Estimates, from a fitted model

# ML-estimated band gap [eV]; ML-estimated Young's modulus [GPa]; ML-estimated Debye characteristic temperature [kelvin]; ML-estimated total thermal conductivity [W/(m K)]; ML-estimated coefficient of thermal expansion [10⁻⁶/K]
Li0.21Zn0.79Ge1.2Ga0.8N3: 3.2 236 591 13 5.2
Pr3MoN7: 1.6 146 372 3.9 10.4
Cs3Bi1.16Sb0.84Br9: 2.4 18.5 125 0.24 34.2
Hg3In6Hf2Se16: 1.4 42.1 168 0.62 10.4
In2Cd3Zn10Se16: 2.1 61 232 2.3 7.6
SnHgGa2S6: 2.5 49.0 228 1.0 9.4
Rb2AgBi0.94Sb0.06I2Br4: 2.1 21.3 130 0.31 25.8
monoclinic Cu2CeP2S7 (P2_1/c, monoclinic): 2.0 52 266 1.2 12.6
CoIn3V8Tb3O30: 2.3 106 397 3.2 4.8
cubic Pd2Tl2O7 (Fd-3m, cubic): 1.2 166 336 6.0 7.8
AgBiS0.4Se1.6: 0.53 49.0 175 0.37 19.2
AlBi0.01As0.99: 2.1 103 387 45 4.2
Li3GdAs2: 1.0 98 353 3.0 17.4
CsAl1.3Mo0.7O6: 3.2 53 297 1.9 17.4
tetragonal MnK3F7 (P4/mbm, tetragonal): 3.1 35.8 291 1.3 27.8
Al0.96CuAu0.04Br4: 4.1 22.3 152 0.69 20.0
Sr2As2Se5: 1.5 45.6 206 0.80 17.5
NiCl3: 1.9 37.9 244 2.6 25.2
Ba0.96Cu0.04ReF9 (P63/mmc): 3.1 32.3 210 1.0 22.3
AlSiAgSe4: 2.9 52 227 0.71 9.2
Sr2HgTe3: 1.5 43.1 161 0.57 15.7
Nd0.92Ce0.08ErTe3: 0.77 63 193 0.77 13.1
TlCd2Br3: 2.8 23.0 126 0.48 28.8
Rb0.97Na0.03Cu2TaTe4: 1.4 26.1 142 1.2 20.0
GdCoSe3Ag: 1.0 61 200 0.9 12.5
CoGa2Se4: 1.9 62 243 3.5 10.3
Cs0.92In0.08Br: 5.7 18.9 132 0.52 45.1
Cs2Hg3Te4 (Ibam): 1.9 24.5 111 0.34 24.6
Ge0.85O2Si0.15: 5.3 86 417 6.4 8.7
Sb0.92Bi0.08SI: 1.8 27.2 148 0.78 23.9
trigonal K2Mg2Si1.98Ge0.02O7 (P-31m, trigonal): 6.9 122 570 2.6 12.3
tetragonal CdGa2O0.24S3.76 (I-4, tetragonal): 3.4 62 279 2.2 7.6